Within ML-r²SCAN, Co₂PdPt₃ [Cmmm] is found to have a bulk-to-shear modulus ratio of 2.51.

Mg₄IrGa₃ [P4/mmm] was studied in ML-r²SCAN, where its R(550 nm) equals 75.9 %.

Within ML-r²SCAN, Ca2Ir2AlSi [P4mm] is found to have a D(EF) of 0.463 per eV per atom.

PdPtP₄ [P2₁/c] was studied in ML-r²SCAN+rVV10 shifted to the HSE06 gap, where its refractive index at 589 nm for light polarized along c equals 5.26.